Crystal & Space group & Theory & Ideal solar cell efficiency for a 0.5 μm thick absorber with direct absorption only [%] \\
\hline
As$_{2}$MgS$_{6}$Sc$_{2}$ & C2/c & ML-r²SCAN+rVV10 shifted to the HSE06 gap & 16.2 \\